Machine-learning estimates, not calculations

- Bi2Te2S (0001) (R-3m)/PbF2 (111) (Fm-3m) junction: ML-estimated r2SCAN+rVV10 work of separation W_sep 0.33 J m-2
- Au (110) (Fm-3m)/AlAs (111)B (F-43m) junction: ML-estimated r2SCAN+rVV10 (remark: this method failed a lab check: work of separation) work of separation W_sep 2.07 J m-2
- BaZnOS (110) (Cmcm)/BaZnO2 (10-10) (P3_121) junction: ML-estimated r2SCAN+rVV10 work of separation W_sep 2.05 J m-2
- P4/mmm NbRu(110) on P63/mmc Ho(10-10): ML-estimated r2SCAN+rVV10 work of separation W_sep 3.56 J m-2
- ZrB2 (11-20) (P6/mmm)/SrAl4O7 (110) (C2/c) junction: ML-estimated r2SCAN+rVV10 (remark: this method failed a lab check: work of separation) work of separation W_sep 2.57 J m-2
- Ti3InN (110) (Pm-3m)/MoSe2 (0001) (P6_3/mmc) junction: ML-estimated r2SCAN+rVV10 (remark: this method failed a lab check: work of separation) work of separation W_sep 1.8 J m-2
- ZrRu (100) (Pm-3m)/Ti3InN (100) (Pm-3m) junction: ML-estimated r2SCAN+rVV10 work of separation W_sep 4.38 J m-2
- Ag (110) (Fm-3m)/AlAs (100) (F-43m) junction: ML-estimated r2SCAN+rVV10 (remark: this method failed a lab check: work of separation) work of separation W_sep 1.49 J m-2
- NbB2 (11-20) (P6/mmm)/NaCl (100) (Fm-3m) junction: ML-estimated r2SCAN+rVV10 (remark: this method failed a lab check: work of separation) work of separation W_sep 0.44 J m-2
- ScGe2 (010) (Cmcm)/W2B (211) (I4/mcm) junction: ML-estimated r2SCAN+rVV10 work of separation W_sep 3.7 J m-2
- Ca (111) (Fm-3m)/ThCu2P2 (0001) (P-3m1) junction: ML-estimated r2SCAN+rVV10 (remark: this method failed a lab check: work of separation) work of separation W_sep 2.36 J m-2
- CaBr2 (010) (Pnnm)/TcP3 (100) (Pnma) junction: ML-estimated r2SCAN+rVV10 work of separation W_sep 0.41 J m-2